Estimated by a model fitted to DFT

Task: estimate the estimated HSE06 result for N occupying one O site directly beside the N-on-O substitution in ferroelectric orthorhombic HfO2 (remark: shallow levels aren't counted).
Answer: transition level for +4/+3 relative to the VBM 1.53 eV

Task: estimate the surrogate r2SCAN result for C-site Sc with an adjacent C vacancy in the +1 charge state in 4H-SiC.
Answer: migration energy 5.93 eV

Task: estimate the ML-r2SCAN result for the interstitial C atom, q = +4 in ZrO2 (tetragonal).
Answer: diffusion barrier 1.43 eV